Task: estimate the ML-r2SCAN meta-GGA result for RbSr4B3O9 [P3].
Answer: hole density of states mass 12.1 m_e

Q: What does ML-r2SCAN meta-GGA give for Ag2Zn4Sr8Ba8AsP [Pm]?
A: The rms Fermi velocity is 1.87 ×10⁵ m/s.

Task: estimate the ML-r2SCAN meta-GGA result for GaV14Ta [P4/mmm].
Answer: states at Fermi level with spin-orbit coupling 1.24 per eV per atom

Q: What does ML-r2SCAN+rVV10 give for W(110) on a C49-structured HfSi2(101) substrate?
A: The spacing is 1.83 Å.

Q: What does ML-r2SCAN meta-GGA give for Al2Ba2Y [P4/mbm]?
A: The density is 3.87 g/cm³.

Q: What does ML-HSE06 hybrid DFT give for HBC [P-6m2]?
A: The predicted least direct gap is 2.74 eV.

Q: What does ML-r2SCAN+U give for ZnY2F8 [C2/m]?
A: The hole mass (along c) is 4.9 m_e.

Q: What does ML-r2SCAN meta-GGA give for AgLi5Se3 [C2/c]?
A: The Young's modulus is 49.7 GPa.